Estimates, from a fitted model

Columns: ML-estimated Debye θ [K]; ML-estimated formation enthalpy [eV/atom]; ML-estimated total thermal conductivity [W/m·K]; ML-estimated bulk modulus [GPa]; ML-estimated highest optical mode frequency [cm-1]
Sb3Pt (Pm-3n) = 240 -0.39 4.98 110 193
Mn₂GaTi = 421 -0.39 13.7 110 282
Cs₃Si₂HfNi₂ = 138 -0.31 2.33 22 454
LiHf6AlGe3C4 = 404 -0.8 18.1 160 657
VHg2 = 173 0.07 11.2 80 199
YSn₁.₅₅In₀.₄₅ = 231 -0.67 17.1 61 179
Ti2W5 = 361 -0.06 57 250 305
PdCl₄ = 166 -0.41 3.26 16 427